Estimated by a model fitted to DFT

Cd on Hf's site next to Sn on Hf's site in monoclinic HfO2 was studied in surrogate HSE06 (remark: shallow levels aren't counted), where its transition level below conduction band (+1/0) equals 5.31 eV.
Within ML-predicted HSE06, a nearest-neighbor pair of a Ni_i interstitial and a P_N substitution in sinoite (Si2N2O) (remark: shallow levels aren't counted) is found to have a transition level below conduction band (+1/0) of 4.17 eV.
Within ML-predicted HSE06, Pt on Si's site next to interstitial Be in Si-I (remark: shallow levels aren't counted) is found to have a E_C − ε(+2/+1) of 0.98 eV.
The Mg_Ga-V_N complex in wurtzite GaN was studied in ML-estimated HSE06 (remark: shallow levels aren't counted), where its +2/0 level below the conduction band minimum equals 2.43 eV.
Within ML-estimated HSE06, a chlorine dopant on an oxygen site next to vanadium at an interstitial site in β-gallium(III) oxide (remark: shallow levels aren't counted) is found to have an E_c − ε(3+/2+) of 1.41 eV.
The nearest-neighbour configuration of Ge substituting for Al and In substituting for Al in wurtzite AlN [P63mc] was studied in surrogate HSE06 (remark: shallow levels aren't counted), where its +1/-1 thermodynamic level below the CBM equals 0.92 eV.
Within ML-predicted HSE06, La on the Si sublattice with the Y-on-Si substitution as its nearest neighbour in β-Si3N4 (remark: shallow levels aren't counted) is found to have a transition level below conduction band (-1/-2) of 3.74 eV.
Within ML-estimated HSE06, zinc replacing a silicon atom beside boron in place of one silicon atom in quartz (SiO2) [P3221] (remark: shallow levels aren't counted) is found to have a E_C − ε(+1/0) of 7.55 eV.